Neural-network predictions for materials that may not exist.

At the ML-r2SCAN level, the neutral point defect Va_N in Ni5Ta3N12 (space group P1, no. 1) (N-rich) shows an energy of formation of -0.27 eV.
At the ML-r2SCAN level, the neutral point defect Va_O in CaMn4O5 (space group R-3m, no. 166) (O-rich) shows an energy of formation of 5.24 eV.
At the ML-r2SCAN+rVV10 level, the neutral point defect Va_Be in Mg2BeP6 (space group P2_1/c, no. 14) (Be-rich) shows an energy of formation of 2.77 eV.
According to ML-r2SCAN+rVV10, a neutral Ir vacancy in Pa6B3H6Ir18Rh2 (space group Fm-3m) (Ir-rich) has an energy of formation of 0.60 eV.
According to ML-r2SCAN+rVV10, the neutral point defect Va_Sn in ordered SnTe0.2S0.8 (space group Cmc2_1, no. 36) (Sn-rich) has an energy of formation of 1.49 eV.
At the ML-r2SCAN level, the neutral point defect Va_Au in AuInS2 (space group P6_3/mmc, no. 194) (Au-rich) shows an energy of formation of 1.24 eV.
According to ML-PBEsol, a neutral N vacancy in K2BC3N3 (space group P-1) (N-rich) has an energy of formation of 3.63 eV.
According to ML-r2SCAN, the neutral point defect Va_Au in PtAu8 (space group I4/mmm, no. 139) (Au-rich) has an energy of formation of 0.43 eV.
At the ML-r2SCAN+rVV10 level, the neutral point defect Va_Ni in Sr2NiCuP2 (space group P-6m2, no. 187) (Ni-rich) shows an energy of formation of 0.59 eV.
According to ML-r2SCAN, the neutral point defect Va_N in MnScHf3N5 (space group Cm, no. 8) (N-rich) has an energy of formation of 3.33 eV.
According to ML-r2SCAN, a neutral V vacancy in Mn2Al3V3MoC3 (space group P4/mmm) (V-rich) has an energy of formation of 2.86 eV.
At the ML-r2SCAN level, a neutral O vacancy in ZnSiO2 (space group P-3) (O-rich) shows an energy of formation of 5.70 eV.
According to ML-r2SCAN, the neutral point defect Va_Ta in Ta8Pt2C7 (space group P-3m1, no. 164) (Ta-rich) has an energy of formation of 2.92 eV.
At the ML-r2SCAN level, the neutral point defect Va_Eu in Eu2BiO (space group I4/mcm, no. 140) (Eu-rich) shows an energy of formation of 3.14 eV.
At the ML-r2SCAN+rVV10 level, the neutral point defect Va_Ge in GeAsSe3 (space group I222, no. 23) (Ge-rich) shows an energy of formation of 1.18 eV.
At the ML-r2SCAN level, the neutral point defect Va_Ga in Y3GaN (space group Pm-3m, no. 221) (Ga-rich) shows an energy of formation of 3.96 eV.
At the ML-r2SCAN+rVV10 level, the neutral point defect Va_Ir in IrSbSe4 (space group P2_1/c, no. 14) (Ir-rich) shows an energy of formation of 2.42 eV.
At the ML-r2SCAN level, a neutral Si vacancy in ScVSi (space group I4/mmm) (Si-rich) shows an energy of formation of 3.43 eV.
According to ML-r2SCAN, a neutral Ba vacancy in Ba3Al2In2 (space group Immm) (Ba-rich) has an energy of formation of 2.03 eV.
According to ML-PBEsol, the neutral point defect Va_Zn in Ti3PdZn2 (space group P4mm, no. 99) (Zn-rich) has an energy of formation of 1.81 eV.
According to ML-r2SCAN, the neutral point defect Va_O in Pb2TiO5 (space group P1, no. 1) (O-rich) has an energy of formation of 1.05 eV.
At the ML-r2SCAN level, the neutral point defect Va_N in Ca6Ag2N (space group P2_1/c, no. 14) (N-rich) shows an energy of formation of 2.70 eV.
According to ML-r2SCAN+rVV10, the neutral point defect Va_Zr in ZrTeSe3 (space group Immm, no. 71) (Zr-rich) has an energy of formation of 6.33 eV.
According to ML-r2SCAN, a neutral Te vacancy in Ca9As2Te6 (space group P-31m) (Te-rich) has an energy of formation of 4.32 eV.
At the ML-r2SCAN level, a neutral Ba vacancy in BaLaFe2O5 (space group P4/mmm) (Ba-rich) shows an energy of formation of 4.39 eV.
According to ML-r2SCAN, the neutral point defect Va_Sr in SrLa4Ti4O15 (space group P-3c1, no. 165) (Sr-rich) has an energy of formation of 9.42 eV.
At the ML-r2SCAN level, the neutral point defect Va_Na in NaBiTc2O6 (space group R32, no. 155) (Na-rich) shows an energy of formation of 2.81 eV.
At the ML-r2SCAN level, the neutral point defect Va_O in SnO2 (space group Fd-3m, no. 227) (O-rich) shows an energy of formation of 3.72 eV.
According to ML-r2SCAN, the neutral point defect Va_Zr in ZrFeP (space group Pnma, no. 62) (Zr-rich) has an energy of formation of 3.24 eV.
At the ML-r2SCAN level, the neutral point defect Va_Nb in Nb2NSe2 (space group R-3m, no. 166) (Nb-rich) shows an energy of formation of 3.63 eV.
According to ML-r2SCAN, a neutral Cr vacancy in LaScCrInO6 (space group P-1) (Cr-rich) has an energy of formation of 7.07 eV.
At the ML-HSE06+D3 level, a neutral S vacancy in YBiS3 (space group R3m) (S-rich) shows an energy of formation of 2.36 eV.